# Machine-learning estimates for known or invented materials

Within ML-DD-RSH-CAM, ordered Ba0.5Sr0.5Al2O4 in Imm2 is found to have an estimated band-gap energy of 8.34 eV. The gallium–calcium anti-site defect pair in Ca5Ga4 in P63/mcm (charge: 0) was studied in ML-r2SCAN, where its defect formation energy E_form of a closely spaced antisite pair equals 1.59 eV. Within ML-r²SCAN+rVV10, Bi2PdHfSe6 in P3 is found to have an estimated band-gap energy of 0.26 eV. Within ML-r²SCAN, with HSE06's ε∞, AcTaO4 in P21/c is found to have a static εr of 41.9. Si2GePd3O12 in P42/mbc was studied in ML-r²SCAN+rVV10, where its formation energy equals -1.52 eV per atom. Within ML-r²SCAN+rVV10, MgB4(001) [Pnma] grown on BaO(100) [Fm-3m] (remark: this method failed a lab check) is found to have a W_sep of 1.35 J/m^2. Within ML-r²SCAN+rVV10, P-4m2 InGaSb2(001) [zincblende (100)] on Pnma BaCeO3(010) (remark: this method failed a lab check) is found to have a W_sep of 1.00 J/m^2. InGeP(100) in Imm2 was studied in ML-r²SCAN+rVV10, where its ionization energy equals 4.99 eV. Within ML-r²SCAN+rVV10 with HSE06 band edges, Bi2Te3 monolayer on a Sb(0001) electrode (remark: this method failed a lab check) is found to have an n-type SBH of -0.66 eV. rhombohedral trifluoride-type AlF3(01−12) covered by Na(110) was studied in ML-r²SCAN+rVV10 with HSE06 band edges, where its n-type SBH equals 1.70 eV. Fm-3m KCl(100) on Pm-3m SrTiO3(100), fit 4 was studied in ML-r²SCAN+rVV10 with HSE06 band edges, where its VBO (KCl relative to SrTiO3) equals -0.49 eV. Within ML-r2SCAN, BiSbOS2 in P21 (remark: without LO-TO splitting) is found to have a highest phonon wavenumber at q = 0 (without LO–TO splitting) of 546 cm⁻¹.